Estimates, from a fitted model

Columns: ML-estimated volume per atom [Å³ per atom]; ML-estimated linear thermal expansion coefficient [10⁻⁶ K⁻¹]
CsV2FeO7 is 16.26, 10.1
CuGe2S5 [Pccn] is 21.7, 11.6
AgH8N10S5C14 is 12.97, 24.0
KH2SNO3 is 12.55, 33.1
KBa2Te4PO13 is 16.90, 18.2
Ba4LiCr2N7 is 17.11, 12.7
PdCdSnTi is 18.06, 15.7
Yb(HS)3 is 15.41, 15.7